Within ML-r2SCAN, trigonal Li₆ZnCeO₆ in P3̄1c is found to have a mass per unit volume of 4.00 g/cm³.